ML-r2SCAN+U gives BaNi2O4 [Cmcm] a ħω_p of 1.7 eV.